BaC₂ (barium dicarbide) [No. 15] by ML-r2SCAN+rVV10, averaged at 300 K → mean hole effective mass mh* 3.5 m_0
Ga₃LaO₆ [No. 33] by ML-r2SCAN+U, with HSE06's ε∞ → static k value 15.7
ZrN (100)/monolayer TiS₃ contact by ML-r2SCAN+rVV10 → unrelaxed work of separation W_sep 2.78 J/m^2
TaAl₃/InAlP₂ (001) Schottky junction by ML-r²SCAN → interface energy 0.97 J/m^2
TiN (001) coating on Sr-terminated SrMoO₃ (001) by ML-r2SCAN+rVV10 (remark: this method failed a lab check) → separation work 0.92 J/m^2
Nb (columbium) [No. 166], dilute solid solution of manganese by ML-r2SCAN+rVV10 → E_sol relative to the pure solute element 0.28 eV
(121̄)-oriented PtCuAsSe₂ surface [No. 13] by ML-r2SCAN+rVV10 → work function 5.26 eV
Rh (100)/monolayer GaS contact by ML-r2SCAN+rVV10 → unrelaxed work of separation W_sep 1.46 J/m^2
TiSc₂Na₃S₆ [No. 12] by ML-r²SCAN → ΔHf -1.86 eV atom⁻¹
InSiAsSe₆ [No. 163], temperature: 300 by ML-r²SCAN → r2SCAN-BTE orientationally averaged lattice thermal conductivity at 300 K in the isotopically pure limit 1.47 W/(m·K)
Fe₃V₂Ge [No. 194] by ML-r²SCAN (remark: without LO-TO splitting) → highest phonon wavenumber at q = 0 (without LO–TO splitting) 344 cm⁻¹
AlGa₂N₃ [No. 44], C atom occupying a N lattice site, growth conditions giving the lowest defect formation energy by ML-r2SCAN with HSE06 band edges (remark: further charges may be stable) → formation energy for EF in the middle of the band gap 2.33 eV
Al₃Hf/SiO₂ by ML-r²SCAN (remark: a learned potential made the glass) → unrelaxed work of separation 0.83 J/m^2
AgGaSe₂ (silver gallium diselenide) [No. 122], Y atom occupying an Ag lattice site by ML-r2SCAN with HSE06 band edges (remark: further charges may be stable) → ε(+1/0) − Ev 1.37 eV
junction between GaAsSb (Sb content 31.25%) and In₀.₂₅Al₀.₁₂₅Ga₀.₆₂₅As, pseudomorphic on GaAs(110) by ML-HSE06+SOC (remark: this method failed a lab check) → conduction-band offset (In₀.₂₅Al₀.₁₂₅Ga₀.₆₂₅As minus GaAs₀.₆₈₇₅Sb₀.₃₁₂₅) -0.14 eV
Mo₆ScLa₇O₃₀ [No. 139] by ML-r2SCAN+U → effective mass (holes) 5.4 m_0